Machine-learning estimates, not calculations

Formula  Symmetry  Case  Theory  Remark  Result
wurtzite GaN  P6₃mc  Te on the N site adjacent to C on the N site  ML-predicted DFT-HSE06  -  binding energy (positive if they attract) (Fermi level at the valence band's top) 0.98 eV
diamond cubic Si  Fd-3m  Se on Si's site next to interstitial Mn  ML-DFT-HSE06  shallow levels aren't counted  transition level below conduction band (+2/+1) 0.96 eV